Machine-learning estimates, not calculations

Within surrogate r2SCAN, Mg on Si moving with a neighbouring V_Si [-1] in 3C-SiC is found to have an activation energy for migration of 4.5 eV.